These notes report only estimates from a machine-learned model of what the named methods would give, not calculations or measurements. Some random noise has been added.

System: the amorphous Ga2O3/Si3Ge(001) heterointerface hosting the B_Si substitutional defect (remark: an idealized interface; a learned potential made the glass); functional: ML-estimated r2SCAN; segregation energy (dopant energy at the best interface site minus that inside the semiconductor): -0.69 eV.
Based on ML-estimated r2SCAN, the segregation energy per atom (most stable interface position minus a position inside the semiconductor) for Sc (hcp) on Ge(111) with an extra Zr atom between lattice sites at the interface (remark: an idealized interface) is estimated at -1.96 eV.
The ML-estimated r2SCAN number for the bulk-to-interface transfer energy (dopant energy at the best interface site minus that in the semiconductor) of an extra Ti atom between lattice sites where ZrNi2Ga (relaxed from COD 1522464) meets Ge(110) (remark: an idealized interface) is -2.9 eV.
According to ML-estimated r2SCAN, the solute segregation energy (energy with the dopant at its preferred interface site less that with it in the semiconductor) for Ga on a host lattice site at the interface of HfZn2 on Si(110) (remark: an idealized interface) equals -1.25 eV.
For the minimum segregation energy (interface minus semiconductor interior, at the most favourable site) of the HfH2/Si(111) interface with substitutional Te (remark: an idealized interface), ML-estimated r2SCAN yields -2.0 eV.
Applied to an interstitial vanadium atom placed at the VN (rock salt)-on-Si(111) interface (remark: an idealized interface), ML-estimated r2SCAN gives the dopant segregation energy (positive if the dopant prefers the semiconductor interior to every interface site) as -1.8 eV.
Property: best-site segregation energy; system: one Se atom in place of a host Si atom sitting between the Sr film and the Si(111) surface (remark: an idealized interface); ML-estimated r2SCAN value: about -2.36 eV.
The ML-estimated r2SCAN functional places the dopant segregation energy for Te occupying one Si site placed at the YRh2-on-Si(001) interface (remark: an idealized interface) at -2.03 eV.
When Cu at an interstitial site at the interface of Ge(110) with an overlayer of Y3Si5 (AlB2 type with ordered vacancies) (remark: an idealized interface) is treated with ML-estimated r2SCAN, the interface segregation energy is -1.88 eV.
Going by ML-estimated r2SCAN, the interfacial dopant segregation energy for the Se-on-Si substitution in the interfacial region of PdCu3 (relaxed from COD 5910109)/SiGe(110) (remark: an idealized interface) should be -1.73 eV.
